Al2Rh3 [Immm]
functional: ML-r²SCAN
phonon cut-off frequency ν_max: 386 cm-1